Estimated by a model fitted to DFT

## HfO2 (Pca21), complex of a P_O substitution and a nitrogen atom at an interstitial site
ML-predicted HSE06 results
binding energy with the Fermi level at mid-gap: 0.8 eV